Values estimated by a neural network for real and hypothetical materials (not simulated directly).

As in Al at 800 K was studied in ML-r2SCAN meta-GGA, where its free energy of grain boundary segregation equals -0.5 eV.